- MgBe2Ga2N4 (P-3m1): ML-r2SCAN meta-GGA estimated band gap 2.41 eV
- Ti5ZnP3RuO19 (Fdd2): ML-r²SCAN+U estimated band gap 0.62 eV
- InS (Pnnm): ML-vdW-DF-cx estimated band gap 1.13 eV
- LiBeVSe2O2 (C2/c): ML-r2SCAN meta-GGA estimated band gap 0.93 eV
- K2Na3SiP3 (Pnma): ML-r²SCAN+rVV10 estimated band gap 1.45 eV
- V6ZnSn (Pm-3): ML-r2SCAN meta-GGA estimated band gap 0.00 eV
- Rb2RaCr2O8 (R-3m): ML-r²SCAN+rVV10 estimated band gap 3.32 eV
- Ti7O9N2 (C2/m): ML-r2SCAN meta-GGA estimated band gap 0.00 eV